{"compound": "junction between β-(Al0.25Ga0.75)2O3 and β-Al1.25In0.5Ga0.25O3, strained to β-Al0.75In0.5Ga0.75O3 (−201)", "method": "an ML model of a dielectric-dependent hybrid+SOC", "remark": "this method failed a lab check", "Ev(β-Al0.5Ga1.5O3) - Ev(β-Al1.25In0.5Ga0.25O3) [eV]": 0.03}
{"compound": "BaSnO3/LaLuO3 on SrTiO3(001)", "method": "an ML model of a dielectric-dependent hybrid+SOC", "remark": "this method failed a lab check", "Ev(BaSnO3) - Ev(LaLuO3) [eV]": -1.24}
{"compound": "NaSbO3/YScO3 on SrTiO3(001)", "method": "an ML model of a dielectric-dependent hybrid+SOC", "remark": "this method failed a lab check", "Ev(NaSbO3) - Ev(YScO3) [eV]": -0.89}
{"compound": "β-Al0.5In0.5GaO3/β-AlGaO3 on β-Ga2O3(−201)", "method": "an ML model of a dielectric-dependent hybrid+SOC", "remark": "this method failed a lab check", "Ev(β-Al0.5In0.5GaO3) - Ev(β-AlGaO3) [eV]": 0.58}
{"compound": "junction between La0.5Bi0.5Al0.25Sc0.75O3 and lanthanum gallate, strained to LaAl0.75Ga0.25O3 (001)", "method": "an ML model of a dielectric-dependent hybrid+SOC", "remark": "this method failed a lab check", "Ev(La0.5Bi0.5Al0.25Sc0.75O3) - Ev(LaGaO3) [eV]": 1.14}
{"compound": "junction between LaAl0.5Y0.5O3 and Ba0.5Pb0.5HfO3, strained to LaAl0.75In0.25O3 (001)", "method": "an ML model of a dielectric-dependent hybrid+SOC", "remark": "this method failed a lab check", "Ev(LaAl0.5Y0.5O3) - Ev(Ba0.5Pb0.5HfO3) [eV]": -0.64}
{"compound": "junction between lanthanum scandate and LaAl0.75Y0.25O3, strained to KTa0.75Nb0.25O3 (001)", "method": "an ML model of a dielectric-dependent hybrid+SOC", "remark": "this method failed a lab check", "Ev(LaScO3) - Ev(LaAl0.75Y0.25O3) [eV]": -0.03}
{"compound": "K0.5Na0.5Nb0.5Sb0.5O3/PbTiO3 on La0.5Bi0.5GaO3(001)", "method": "an ML model of a dielectric-dependent hybrid+SOC", "remark": "this method failed a lab check", "Ev(K0.5Na0.5Nb0.5Sb0.5O3) - Ev(PbTiO3) [eV]": -1.71}
{"compound": "junction between barium titanate and KTa0.5Nb0.5O3, strained to KTaO3 (001)", "method": "an ML model of a dielectric-dependent hybrid+SOC", "remark": "this method failed a lab check", "Ev(BaTiO3) - Ev(KTa0.5Nb0.5O3) [eV]": 0.28}
{"compound": "junction between β-Al1.25In0.25Ga0.5O3 and β-Al1.25In0.5Ga0.25O3, strained to β-Al0.5Ga1.5O3 (010)", "method": "an ML model of a dielectric-dependent hybrid+SOC", "remark": "this method failed a lab check", "Ev(β-Al1.25In0.25Ga0.5O3) - Ev(β-Al1.25In0.5Ga0.25O3) [eV]": -0.01}
{"compound": "junction between lanthanum scandate and silver antimonate, strained to Ba0.5Ca0.5Hf0.25Sn0.75O3 (001)", "method": "an ML model of a dielectric-dependent hybrid+SOC", "remark": "this method failed a lab check", "Ev(LaScO3) - Ev(AgSbO3) [eV]": -0.67}
{"compound": "SrHfO3/SrHf0.5Sn0.5O3 on PbSn0.75Ti0.25O3(001)", "method": "an ML model of a dielectric-dependent hybrid+SOC", "remark": "this method failed a lab check", "Ev(SrHfO3) - Ev(SrHf0.5Sn0.5O3) [eV]": 0.20}
{"compound": "junction between NaTa0.25Nb0.75O3 and potassium niobate, strained to YLuO3 (001)", "method": "an ML model of a dielectric-dependent hybrid+SOC", "remark": "this method failed a lab check", "Ev(NaTa0.25Nb0.75O3) - Ev(KNbO3) [eV]": -0.02}
{"compound": "junction between Ba0.5Pb0.5TiO3 and SrZr0.75Hf0.25O3, strained to SrTiO3 (001)", "method": "an ML model of a dielectric-dependent hybrid+SOC", "remark": "this method failed a lab check", "Ev(Ba0.5Pb0.5TiO3) - Ev(SrZr0.75Hf0.25O3) [eV]": 1.45}
{"compound": "YGa0.75Sc0.25O3/LaAl0.75Ga0.25O3 on YGa0.75Sc0.25O3(001)", "method": "an ML model of a dielectric-dependent hybrid+SOC", "remark": "this method failed a lab check", "Ev(YGa0.75Sc0.25O3) - Ev(LaAl0.75Ga0.25O3) [eV]": -0.16}
{"compound": "junction between strontium titanate and Sr0.5Ca0.5ZrO3, strained to LaAl0.5Ga0.5O3 (001)", "method": "an ML model of a dielectric-dependent hybrid+SOC", "remark": "this method failed a lab check", "Ev(SrTiO3) - Ev(Sr0.5Ca0.5ZrO3) [eV]": 0.65}